# ML estimates for known or invented materials

ML-r²SCAN predicts that La$_{3}$ScMg (#12) has a room-temperature resistivity of 146 micro-ohm cm.
ML-r2SCAN with HSE06 band edges predicts that $\mathrm{Mg_{Sc}}$ in ScNbO$_{4}$ (#30) (remark: further charges may be stable) has a charge-state transition level (-/0) referenced to the VBM of 1.01 eV.
ML-r2SCAN+rVV10 with HSE06 band edges predicts that monolayer HfS2 on NbN(100) (remark: this method failed a lab check) has a Schottky barrier to the conduction band of 0.25 eV.
ML-r²SCAN predicts that Mo solute in Ru at 550 K has a Gibbs free energy of grain boundary segregation of -0.16 eV.